Estimates for ideal, clean interfaces

| Formula | Method | Remark | Work of separation [J/m²] |
|---|---|---|---|
| cubic GeTe (100) on NiF₂ (100) | estimated r2SCAN+rVV10 | - | 0.36 |
| Ir₃Ge₇ (110) on ZrH₂ (101) | estimated r2SCAN+rVV10 | - | 2.1 |
| NdHg (110) on Gd₂BiO₂ (001) | estimated r2SCAN+rVV10 | - | 2.24 |
| LaCd (100) on MgGeN₂ (100) | estimated r2SCAN+rVV10 | this method failed a lab check: work of separation | 2.59 |